Estimated by a model fitted to DFT

We ran ML-r²SCAN+rVV10 on a tetragonal tantalum phosphide (001)/hcp lutetium(10-11) stack and found that its ideal work of separation is 4.5 J/m^2.
We ran ML-r²SCAN+rVV10 on a fcc platinum(111)/hexagonal SrIn₂P₂(0001) stack (remark: this method failed a lab check: work of separation) and found that its ideal work of separation is 2.94 J/m^2.
When Mg(0001) on MgTiO3(0001) (ilmenite structure) is calculated with ML-r²SCAN+rVV10 (remark: this method failed a lab check: a work of adhesion's change between two substrates), the ideal work of separation is 0.66 J/m^2.
When Cr(110) on CoSi2(110) (fluorite structure) is calculated with ML-r²SCAN+rVV10 (remark: this method has passed no lab check, and failed one on pairs that react), the ideal work of separation is 4.07 J/m^2.